Estimates for ideal, clean interfaces

estimated r2SCAN+rVV10 run on Ta2Si (101) (I4/mcm)/Pd20Te7 (01-12) (R-3) stack finished: work of separation (WoS) = 3.61 J m-2
estimated r2SCAN+rVV10 run on Nb5Si3 (110) (I4/mcm)/HfB12 (110) (Fm-3m) stack finished: work of separation (WoS) = 4.93 J m-2
estimated r2SCAN+rVV10 run on I41/amd WB(112) on R-3m NaRhO2(10-14) (remark: this method failed a lab check: work of separation) finished: work of separation (WoS) = 2.39 J m-2
estimated r2SCAN+rVV10 run on Nb4N5 (100) (I4/m)/VB2 (10-11) (P6/mmm) stack finished: work of separation (WoS) = 2.28 J m-2
estimated r2SCAN+rVV10 run on P213 RhSi(111) on R-3m Y2C(0001) finished: work of separation (WoS) = 3.42 J m-2
estimated r2SCAN+rVV10 run on MgCl2 (0001) (P-3m1)/SiC2N4 (110) (Pn-3m) stack finished: work of separation (WoS) = 0.05 J m-2
estimated r2SCAN+rVV10 run on P63/mmc Cd(0001) on P63mc AlN(11-20) (remark: this method failed a lab check: work of separation) finished: work of separation (WoS) = 0.84 J m-2
estimated r2SCAN+rVV10 run on InN (11-20) (P6_3mc)/NdSe2 (100) (P2_1/c) stack finished: work of separation (WoS) = 1.38 J m-2